Estimated by a model fitted to DFT

## TbAs (100) [Fm-3m]/As2Se3 (010) [P21/c]
ML-r2SCAN+rVV10 results
remark: this method failed a lab check: work of separation
work of separation: 0.47 J m-2

## In (110) [I4/mmm]/Nb5N6 (10-10) [P63/mcm]
ML-r2SCAN+rVV10 results
work of separation: 2.14 J m-2

## Bi (0001) [R-3m]/CuAlSe2 (110) [I-42d]
ML-r2SCAN+rVV10 results
remark: this method failed a lab check: work of separation
work of separation: 0.35 J m-2

## CuAlO2 (01-12) [R-3m]/AgAlS2 (101) [I-42d]
ML-r2SCAN+rVV10 results
work of separation: 1.21 J m-2

## I4/mcm Mo5Ge3(110) on P4/mbm V3B2(201)
ML-r2SCAN+rVV10 results
work of separation: 4.61 J m-2

## FeNi3 (100) [Pm-3m]/MgAl2O4 (100) [Fd-3m]
ML-r2SCAN+rVV10 results
remark: this method failed a lab check: work of separation
work of separation: 1.99 J m-2

## AuBr (001) [P42/ncm]/BaTiO3 (100) [P4mm]
ML-r2SCAN+rVV10 results
work of separation: 0.49 J m-2

## TaMoN (001) [P4/nmm]/LiOH (001) [P4/nmm]
ML-r2SCAN+rVV10 results
remark: this method failed a lab check: work of separation
work of separation: 0.62 J m-2

## Pm-3m CoGa(110) on Fm-3m SrPo(100)
ML-r2SCAN+rVV10 results
remark: this method failed a lab check: work of separation
work of separation: 0.83 J m-2

## R-3m NaYS2(10-14) on Pm-3m CsPbF3(110)
ML-r2SCAN+rVV10 results
work of separation: 0.77 J m-2

## Ce(001) on C(111) (diamond structure)
ML-r2SCAN+rVV10 results
remark: this method failed its lab check
work of separation: 2.12 J m-2

## Im-3m Li(110) on P63/mmc Co(0001)
ML-r2SCAN+rVV10 results
work of separation: 2.15 J m-2